{"formula": "hexagonal Au2Al5", "sg": "P6_3/mmc, hexagonal", "xc": "ML-DFT-r2SCAN", "maximum plasma frequency [eV]": 4.82}
{"formula": "tetragonal Ag2MnGaNi4", "sg": "I-4, tetragonal", "xc": "ML-r²SCAN+rVV10", "vibrational free energy at 50 K [meV per atom]": 30.9}
{"formula": "tetragonal Cu2IrPd3Sn4", "sg": "P-4m2, tetragonal", "xc": "ML-DFT-r2SCAN", "percentage of solar radiation absorbed by an opaque slab [%]": 34.5}
{"formula": "monoclinic K3GdAs2S8", "sg": "C2/c, monoclinic", "case": "T = 300 K", "xc": "ML-r²SCAN+rVV10", "median speed of heat-carrying phonons [km s⁻¹]": 1.67}